# ML estimates for materials that may not exist (not simulated directly)

Compound & Space group & Functional & Phonon-limited resistivity at 300 K [μΩ cm] \\
\hline
Pt2AuIn4 & R-3m, no. 166 & ML-PBEsol + SOC & 12.1 \\
tricobalt tetraselenide & P63/m, no. 176 & ML-r2SCAN & 100 \\
Ca2Hf9Fe6Ni2Ag & Cmcm, no. 63 & ML-r2SCAN & 44.3 \\
Zr4SnC2 & Cmcm, no. 63 & ML-PBEsol & 35.0 \\
Y12Nb3Al9CrGa3Ge8 & P4/nmm, no. 129 & ML-PBEsol & 78 \\
AgTeAs2Pd5 & Cmmm, no. 65 & ML-r2SCAN & 42.9 \\
InAgAs2P2Rh6 & R3m, no. 160 & ML-r2SCAN & 36.3 \\
Zr4Pt7Zn5 & R3m, no. 160 & ML-r2SCAN & 68 \\
DyFe2Co7Sn & P4mm & ML-r2SCAN & 24.4 \\
NaVS2 & R-3m & ML-r2SCAN & 103 \\
MgZn3B2 & P6222 & ML-PBEsol & 21.6 \\
SnHf3S6 & P6322 & ML-PBEsol + SOC & 58 \\